1. Ag<sub>2</sub>SbSeTe<sub>2</sub> in Cmc2<sub>1</sub>, No. 36: ML-r2SCAN+rVV10 reflectance (633 nm) 29.2 %
2. NbVZn<sub>4</sub>Cu<sub>2</sub> in P4/mmm, No. 123: ML-r²SCAN states at the Fermi level 0.348 per eV per atom
3. ScPd<sub>2</sub>Si<sub>2</sub> in I4/mmm, No. 139: ML-r²SCAN estimated band gap with spin-orbit coupling 0.00 eV
4. Na<sub>2</sub>GeS<sub>3</sub> in Cmc2<sub>1</sub>, No. 36: ML-r²SCAN strongest infrared line 360 cm-1